Machine-learning estimates, not calculations

When rhombohedral GaF3 (01-12)/hexagonal GaN (10-10) is calculated with surrogate r2SCAN+rVV10, the work of interfacial separation is 1.13 J m⁻².

We ran surrogate r2SCAN+rVV10 on Fm-3m KCl(110) on R3c Ag3AsS3(11-20) and found that its work of interfacial separation is 0.46 J m⁻².

When cubic Ni3Ge (110)/tetragonal Mo5Si3 (110) is calculated with surrogate r2SCAN+rVV10, the work of interfacial separation is 5.3 J m⁻².

When P21/c Pd7Se2(001) on I4/mcm Zr2Si(101) is calculated with surrogate r2SCAN+rVV10, the work of interfacial separation is 3.93 J m⁻².

When trigonal TiTe2 (0001)/cubic InSb (110) is calculated with surrogate r2SCAN+rVV10 (remark: this method failed a lab check: work of separation), the work of interfacial separation is 0.24 J m⁻².

We ran surrogate r2SCAN+rVV10 on Pm-3m LaMg(100) on P42/ncm AuI(001) (remark: this method failed a lab check: work of separation) and found that its work of interfacial separation is 2.35 J m⁻².

When cubic PmPo (100)/orthorhombic Pt2Ge3 (100) is calculated with surrogate r2SCAN+rVV10, the work of interfacial separation is 1.81 J m⁻².

We ran surrogate r2SCAN+rVV10 on hexagonal C (0001)/β-TeO3 (11-20) (remark: this method failed a lab check: work of separation) and found that its work of interfacial separation is 0.52 J m⁻².

When cubic FeNi3 (111)/tetragonal NbPd3 (112) is calculated with surrogate r2SCAN+rVV10, the work of interfacial separation is 4.2 J m⁻².

When hexagonal Ru (10-10)/tetragonal MgSiAs2 (001) is calculated with surrogate r2SCAN+rVV10 (remark: this method failed a lab check: work of separation), the work of interfacial separation is 3.18 J m⁻².

When Fm-3m CaF2(111) on Fd-3m Ge(100) is calculated with surrogate r2SCAN+rVV10, the work of interfacial separation is 0.35 J m⁻².

When I4/mmm TiAl3(001) on I41/a SrZnF4(001) is calculated with surrogate r2SCAN+rVV10 (remark: this method failed a lab check: work of separation), the work of interfacial separation is 1.17 J m⁻².

We ran surrogate r2SCAN+rVV10 on tetragonal Zr2Ni (110)/hexagonal Zn (0001) and found that its work of interfacial separation is 3.15 J m⁻².

When cubic CaSe (100)/cubic RuGe (100) is calculated with surrogate r2SCAN+rVV10, the work of interfacial separation is 1.05 J m⁻².

We ran surrogate r2SCAN+rVV10 on cubic Ag2O (100)/trigonal Er2O2Se (0001) and found that its work of interfacial separation is 1.05 J m⁻².

When tetragonal Cr5B3 (001)/orthorhombic perovskite NaMgF3 (010) is calculated with surrogate r2SCAN+rVV10 (remark: this method failed a lab check: work of separation), the work of interfacial separation is 1.7 J m⁻².